{"formula": "orthorhombic KGdSi", "sg": "Pnma", "xc": "ML-r2SCAN", "formation energy per atom [eV/atom]": -0.32}
{"formula": "BeTe(110) covered by Ta3Sb", "xc": "ML-r2SCAN", "energy per unit interface area [J m⁻²]": 1.10}
{"formula": "orthorhombic KMgInS3", "sg": "Cmcm", "xc": "ML-r2SCAN", "hole effective mass [mₑ]": 1.48}
{"formula": "(100) orthorhombic NaDyC2O6 surface", "sg": "Pmn21", "xc": "ML-r2SCAN", "remark": "4f levels left out", "IP [eV]": 6.39}
{"formula": "(10-3) monoclinic YTa3N6 surface", "sg": "P21/m", "xc": "ML-r2SCAN", "IP [eV]": 5.46}
{"formula": "Fm-3m ScB12(100)/I4/mmm Sr2TiO4(001)", "xc": "ML-r2SCAN+rVV10", "remark": "this method failed a lab check", "work of separation (WoS) [J m⁻²]": 1.99}
{"formula": "triclinic Mo3S7", "sg": "P-1", "xc": "ML-r2SCAN and r2SCAN+rVV10", "static dielectric constant ε0": 10.7}
{"formula": "cubic Zn4P6N12S", "sg": "I-43m", "xc": "ML-r2SCAN", "bulk modulus [GPa]": 169}